crystal & symmetry & case & theory & remark & result \\
\hline
BL TaCrSe4 & - & - & ML-r²SCAN+rVV10 & this method failed a lab check & work of separation 0.33 J/m² \\
Ge1 P3 Pd6 Si2 & I4/mmm & - & ML-DFT-r2SCAN & - & formation energy -0.3 eV per atom \\
(021)-oriented O8 Pb2 Zr3 surface & C2/m & - & ML-DFT-r2SCAN & - & surface energy 0.6 J/m² \\
Mo impurity in Ir at T = 500 K & - & - & ML-DFT-r2SCAN & - & free energy of segregation to grain boundaries -0.2 eV \\
zinc(II) selenide & F-43m & aluminum-for-zinc substitution (Al_Zn), under the most favorable growth conditions for the defect & ML-r²SCAN with HSE06 band edges & further charges may be stable & formation energy with Fermi level in mid gap -0.3 eV \\
junction between InAs1−xPx (x = 0.3125) and In0.125Al0.75Ga0.125P, coherently strained to (001)-oriented GaAs & - & - & ML-HSE06 + spin-orbit coupling & this method failed a lab check & hole barrier from the first layer into the second 0.9 eV \\
Lu5Si3/Si (111) interface, with In segregation & - & - & ML-r²SCAN with HSE06 band edges & this method failed a lab check & electron barrier 0.3 eV \\
Gd2GaTaO7 & Imma & - & ML-DFT-r2SCAN & without LO-TO splitting & highest zone-center phonon frequency 835 cm⁻¹ \\
ZnAu2O2 & I41/amd & (100) surface & ML-r²SCAN+rVV10 & - & ionization potential 5.3 eV \\
Br2 F10 Si3 & C222 & - & ML-HSE06+D3 & - & predicted band gap 6.4 eV \\
K2CoPt2O6 & C2/m & - & ML-r²SCAN+U & - & formation energy -1.2 eV per atom \\
amorphous Ni63La37 oxide & - & - & ML-r²SCAN with HSE06's shift & a learned potential made the glass; this method failed a lab check & predicted Tauc gap 4.0 eV \\